Surrogate-model predictions

Calculations on the Be_i–Ge_Ga complex in wurtzite gallium mononitride with estimated HSE (remark: shallow levels aren't counted) yield an E_CBM - E(3+/1+) of 0.52 eV.
With ML-estimated HSE, we obtain for the Ni_i–H_i complex in cubic boron monoarsenide (F-43m) a pair binding energy (Fermi level at the conduction band minimum, energy cost of separating the pair) of 0.52 eV.